Worth remembering: LaCrP3 has an ML-estimated specific resistance of 102 μΩ·cm.